PuHg₂Cd₂O₄(OH)F (C2/m) was studied in ML-DFT-HSE06, where its predicted least direct gap equals 2.7 eV.
Hg₃MoO₆ (P-1) was studied in ML-DFT-HSE06, where its predicted least direct gap equals 2.7 eV.
Within ML-DFT-HSE06, K₃LiSr₁₂O₁₄ (Pm) is found to have a predicted least direct gap of 4.4 eV.
Within ML-DFT-HSE06, Li₂CdPuO₄ (I-4m2) is found to have a predicted least direct gap of 3.1 eV.
BaDyPO (Pmc2₁) was studied in ML-DFT-r2SCAN (remark: 4f levels left out), where its predicted least direct gap equals 1.3 eV.
Mn₄P₂O₇ (C2/c) was studied in ML-r²SCAN+rVV10, where its predicted least direct gap equals 2.3 eV.
ScGeO₃ (Pnma) was studied in ML-r²SCANh, where its predicted least direct gap equals 4.0 eV.
Within ML-DFT-HSE06, NaSr(TeO3)(TeO4) (P21/c) is found to have a predicted least direct gap of 2.7 eV.
Within ML-r²SCAN+rVV10, C11H8BrNO3 (P-1) is found to have a predicted least direct gap of 2.6 eV.
AgVOF4 (P21/c) was studied in ML-optB88-vdW, where its predicted least direct gap equals 1.5 eV.
Within ML-DFT-HSE06, Li₂Zn₂SbAs (P-6m2) is found to have a predicted least direct gap of 0.6 eV.
Within ML-DFT-HSE06, Pb₂Ti₃O₈ (Cmcm) is found to have a predicted least direct gap of 3.2 eV.